Within ML-r2SCAN+rVV10 with HSE06 band edges, O on S's site in AgScP2S6 (P-31c) (in the growth that favours it most) (remark: further charges may be stable) is found to have an energy of defect formation with the Fermi level at the gap centre of 0.58 eV. Cs4K2VH2 (R32) was studied in ML-r2SCAN+rVV10, from the Fermi surface, where its average Drude plasma frequency equals 1.40 eV.